Estimated by a model fitted to DFT

## InGa3N4 (010) (Cm) [wurtzite (11-20)]/Ta3N5 (110) (Cmcm) junction
surrogate r2SCAN+rVV10 results
interfacial work of separation: 1.81 J/m^2

## Bi2Ru2O7 (111) (Fd-3m)/Nb3Te (111) (Pm-3n) junction
surrogate r2SCAN+rVV10 results
interfacial work of separation: 4.34 J/m^2

## Hf5Te4 (110) (I4/m)/ZrRu (100) (Pm-3m) junction
surrogate r2SCAN+rVV10 results
interfacial work of separation: 2.77 J/m^2

## V3Sb (111) (Pm-3n)/Ge (111) (Fd-3m) junction
surrogate r2SCAN+rVV10 results
remark: this method failed a lab check: work of separation
interfacial work of separation: 3.42 J/m^2

## Hf2S (0001) (P63/mmc)/Cs (111) (Im-3m) junction
surrogate r2SCAN+rVV10 results
interfacial work of separation: 1.34 J/m^2

## TaC (100) (Fm-3m)/Hf3Si2 (100) (P4/mbm) junction
surrogate r2SCAN+rVV10 results
interfacial work of separation: 2.85 J/m^2

## Cu (100) (Fm-3m)/RbBr (100) (Fm-3m) junction
surrogate r2SCAN+rVV10 results
remark: this method failed a lab check: work of separation
interfacial work of separation: 0.38 J/m^2

## CoAl(110) on Sn-ended SrSnO3(010) (orthorhombic perovskite structure)
surrogate r2SCAN+rVV10 results
remark: this method failed a lab check: a work of adhesion's change between two substrates
interfacial work of separation: 2.13 J/m^2

## Co2Si (101) (Pnma)/BaMg2P2 (0001) (P-3m1) junction
surrogate r2SCAN+rVV10 results
remark: this method failed a lab check: work of separation
interfacial work of separation: 2.11 J/m^2

## Pm-3m FeCo(110) on P42/mnm IrO2(110)
surrogate r2SCAN+rVV10 results
interfacial work of separation: 3.09 J/m^2

## As (0001) (R-3m)/AgInO2 (01-12) (R-3m) junction
surrogate r2SCAN+rVV10 results
remark: this method failed a lab check: work of separation
interfacial work of separation: 0.65 J/m^2

## Co2Si (100) (Pnma)/Si2N2O (110) (Cmc21) junction
surrogate r2SCAN+rVV10 results
remark: this method failed a lab check: work of separation
interfacial work of separation: 2.66 J/m^2

## TiAl3 (101) (I4/mmm)/TaN (10-10) (P-6m2) junction
surrogate r2SCAN+rVV10 results
interfacial work of separation: 2.72 J/m^2

## TlSbTe2 (0001) (R-3m)/BaAu2O4 (110) (I41/a) junction
surrogate r2SCAN+rVV10 results
interfacial work of separation: 0.89 J/m^2

## NbPd3 (001) (I4/mmm)/Co2MnGa (100) (Fm-3m) junction
surrogate r2SCAN+rVV10 results
interfacial work of separation: 5.62 J/m^2

## VRh3 (100) (Pm-3m)/TlBr (110) (Pm-3m) junction
surrogate r2SCAN+rVV10 results
remark: this method failed a lab check: work of separation
interfacial work of separation: 1.46 J/m^2

## P63/mmc Ti2InN(0001) on P42/mnm MgF2(101)
surrogate r2SCAN+rVV10 results
remark: this method failed a lab check: work of separation
interfacial work of separation: 1.22 J/m^2

## Ta (110) (Im-3m)/AlGaAs2 (112) (P-4m2) [zincblende (110)] junction
surrogate r2SCAN+rVV10 results
remark: this method failed a lab check: work of separation
interfacial work of separation: 2.64 J/m^2

## Fm-3m Ir(111) on Fd-3m YRh2(110)
surrogate r2SCAN+rVV10 results
interfacial work of separation: 4.3 J/m^2

## P4/nmm BaHI(001) on P-3m1 Pr2O2S(0001)
surrogate r2SCAN+rVV10 results
interfacial work of separation: 0.21 J/m^2

## MoS2 (0001) (P63/mmc)/CsPbBr3 (110) (Pm-3m) junction
surrogate r2SCAN+rVV10 results
interfacial work of separation: 0.22 J/m^2

## TaC (100) (Fm-3m)/GeS (100) (Pnma) junction
surrogate r2SCAN+rVV10 results
remark: this method failed a lab check: work of separation
interfacial work of separation: 0.78 J/m^2

## YZn (111) (Pm-3m)/GaPO4 (0001) (P3121) junction
surrogate r2SCAN+rVV10 results
remark: this method failed a lab check: work of separation
interfacial work of separation: 3.61 J/m^2

## P-6m2 TaN(11-20) on I4/mmm NbGa3(101)
surrogate r2SCAN+rVV10 results
interfacial work of separation: 3.28 J/m^2

## CoGe2 (110) (Cmce)/K2PtS2 (011) (Immm) junction
surrogate r2SCAN+rVV10 results
remark: this method failed a lab check: work of separation
interfacial work of separation: 1.03 J/m^2

## BeTe (111)B (F-43m)/ThCu2P2 (0001) (P-3m1) junction
surrogate r2SCAN+rVV10 results
interfacial work of separation: 1.07 J/m^2

## TmIn3 (111) (Pm-3m)/PdHg (110) (P4/mmm) junction
surrogate r2SCAN+rVV10 results
interfacial work of separation: 1.98 J/m^2

## Ti2AlC (0001) (P63/mmc)/LaNi2 (111) (Fd-3m) junction
surrogate r2SCAN+rVV10 results
interfacial work of separation: 2.91 J/m^2

## LaTe (100) (Fm-3m)/BeO (10-10) (P63mc) junction
surrogate r2SCAN+rVV10 results
remark: this method failed a lab check: work of separation
interfacial work of separation: 0.92 J/m^2

## Mg (10-11) (P63/mmc)/PtTe2 (0001) (P-3m1) junction
surrogate r2SCAN+rVV10 results
interfacial work of separation: 0.93 J/m^2

## W(110) on Ga2O3(11−20) (corundum structure)
surrogate r2SCAN+rVV10 results
remark: this method failed a lab check: a work of adhesion's change between two substrates
interfacial work of separation: 2.59 J/m^2

## Ca (111) (Fm-3m)/HfSiS (001) (P4/nmm) junction
surrogate r2SCAN+rVV10 results
interfacial work of separation: 1.27 J/m^2